# Surrogate-model predictions for possibly hypothetical materials (not first-principles results)

At the ML-r2SCAN meta-GGA level, a (11-1)-oriented surface of Zn₂OsF₈ (space group C2/m, #12) (from the bulk band edges) shows an ionization potential of 7.27 eV.
At the ML-HSE06 hybrid DFT level, a (310)-oriented surface of LiHg₂GaS₄ (space group I-42m, #121) (from the bulk band edges) shows an ionization potential of 6.66 eV.
At the ML-r2SCAN+rVV10 level, a (100)-oriented surface of BiInS₃ (space group Pnma, #62) (from the bulk band edges) shows an ionization potential of 6.37 eV.
At the ML-HSE06 hybrid DFT level, the (100) surface of CuGaSnSe4 (space group I-4) (from the bulk band edges) shows an ionization potential of 6.24 eV.
At the ML-r2SCAN+U level, a (0001)-oriented surface of Mn₄B₂Te₆O₂₅ (space group P-3, #147) (from the bulk band edges) shows an ionization potential of 6.27 eV.
According to ML-HSE06 hybrid DFT, a (100)-oriented surface of FeCrO₃ (space group Pna2₁, #33) (from the bulk band edges) has an ionization potential of 6.60 eV.
At the ML-r2SCAN+rVV10 level, a (10-1)-oriented surface of K₂PrInSb₂S₈ (space group P-1, #2) (from the bulk band edges) (remark: 4f levels left out) shows an ionization potential of 5.08 eV.
At the ML-HSE06 hybrid DFT level, a (110)-oriented surface of Na₂VO(P₂O₇) (space group P2₁/c, #14) (from the bulk band edges) shows an ionization potential of 7.81 eV.